About these data: all values are estimated by a machine-learned model of the named method and are neither calculated nor measured. Some random noise has been added.

Modelling P on the Ge sublattice directly beside a single Pd interstitial in SiGe (remark: all defects neutral) with surrogate HSE06, one finds that the pair binding energy is 0.6 eV.
The surrogate r2SCAN data give the relaxed separation energy per unit area for Na(110) on N-ended TaN(11-21) (ε-TaN structure) with Mg at a coverage of 0.38 ML where the two meet (remark: not checked against measurements) as 0.84 J/m².
Within surrogate HSE06, the neutral-state binding energy for interstitial N and Cd on the Ge sublattice on neighbouring sites in SiGe, ordered as zinc blende (the real alloy is random) comes to about 1.7 eV.
[surrogate r2SCAN+rVV10] The relaxed film-substrate work of separation for the W(110)/TiN(001) (rock salt structure) interface after the addition of Zr at an areal density of 8.4 nm^-2 (remark: this method has passed no lab check, and failed one on pairs that react) is 2.7 J/m².
For Nb at an interstitial site attached to the P3V complex in Ge (Fd-3m), the attachment energy (one extra neutral interstitial joining a neutral cluster, positive if bound) expected from surrogate HSE06 is 3.1 eV.
Q: What is the surrogate r2SCAN+rVV10 relaxed film-substrate work of separation for an interface holding B at 1/3 monolayer coverage between W(110) and Pd2Si(10-11) (Fe2P structure) (remark: this method has passed no lab check, and failed one on pairs that react)? A: 3.3 J/m2.
Surrogate r2SCAN | Bi(0001) bonded to NbO(110) (niobium monoxide structure) with 7.0e14 atoms/cm² of N in between (remark: not checked against measurements) | relaxed work of separation (cost per unit area of detaching the film, with the impurity on the more favourable face) | 0.4 J/m²
The total cluster binding energy for a complex of one vacancy and one N and two B on adjoining lattice sites in silicon (remark: all defects neutral), according to surrogate HSE06, is 3.69 eV.
With the surrogate r2SCAN functional, the segregation energy (best interface site versus semiconductor bulk, negative values favour pile-up) for the Zr_i defect at the buried interface of Zr5Si3 (Mn5Si3 type)-covered Ge(110) (remark: an idealized interface) works out to -2.86 eV.
System: a single Au adatom adjacent to a single Mo vacancy in monolayer MoTe2; functional: surrogate HSE06; pairing energy (isolated neutral defects minus neutral pair, positive if bound): 2.4 eV.
Using surrogate HSE06, we find that the binding energy (neutral pair relative to its separate neutral parts, positive if bound) for the 1NN complex of an extra Hf atom between lattice sites with the Ag-on-Be substitution in BeO is 8.4 eV.
The predicted pair stabilization energy (energy saved by combining two neutral defects into a neutral complex) for Ca substituting for Si in the first coordination shell of a single N interstitial in SiGe, ordered as zinc blende (the real alloy is random), using surrogate HSE06, is about 1.6 eV.
We report the surrogate HSE06 pair stabilization energy (energy saved by combining two neutral defects into a neutral complex) for an extra Hf atom between lattice sites in the first coordination shell of interstitial O in In0.5Ga0.5As, with In and Ga in alternate (001) planes (the real alloy is mostly random) as 1.9 eV.
Density functional theory with surrogate r2SCAN puts the segregation energy (energy change on moving the dopant from inside the semiconductor to its most stable interface site) for a single Ge atom replacing Si at the buried interface of amorphous Si0.7Ge0.3O2-covered Si(001) (remark: an idealized interface; a learned potential made the glass) at 0.0 eV.
The work of separation after relaxation obtained with surrogate r2SCAN+rVV10 for the Fe(110)/Sn-ended 211 MAX-type Zr2SnC(0001) interface after the addition of 7.3e14 N atoms per square centimetre (remark: this method has passed no lab check, and failed one on pairs that react) is 1.3 J/m².
